compound & symmetry & theory & result \\
\hline
Ba1 Mg1 Se3 Zn1 & Cmcm & ML-r2SCAN + spin-orbit coupling & valence-band spin-splitting coefficient α 0.0000 eV Å \\
Cl1 Fr1 & Fm-3m & ML-HSE & predicted SOC-corrected minimum direct gap 5.56 eV \\
SrAgYSe3 & Pnma & ML-r2SCAN + spin-orbit coupling & coefficient α of the linear-in-k spin splitting in the conduction band 0.0000 eV Å \\
C12H11N3 & P21 & ML-HSE & refractive index 1.74 \\
Cs1 O6 Sc1 Se2 & P63 & ML-r2SCAN+rVV10 & Poisson's ratio 0.252 \\
Al3 Au4 Sb1 Sr2 & C2/m & ML-r²SCAN & real part of the relative permittivity at 633 nm -8.8 \\
Mn2SiPt2 & Cmmm & ML-r²SCAN & MFA critical temperature Tc 727 K \\
F29 Fe6 Ra3 V2 & P4/nbm & ML-r2SCAN+U & log-log slope of magnetic moment versus volume 0.03 \\
ScSn & I41/amd & ML-r²SCAN & Im ε_inter at ħω = 2 eV 20.6 \\
Ga0.0625In0.9375As/In0.4375Al0.5625As0.125Sb0.875 heterojunction, strained to InP (001) & - & ML-HSE06 + spin-orbit coupling & predicted band gap Eg of In0.9375Ga0.0625As 0.331 eV \\
H12 In1 O12 Sb1 Zn2 & P-3 & ML-r2SCAN+rVV10 & basal-plane hole effective mass 4.7 m_e \\
Bi2 Mg1 Pb1 Se5 & P3m1 & ML-r²SCAN & Young's modulus (Y) 44.7 GPa \\